Machine-learning estimates (not calculations)

When NaCaNO4 (Pnma) is calculated with ML-r²SCAN, the effective hole mass is 4.8 m_e.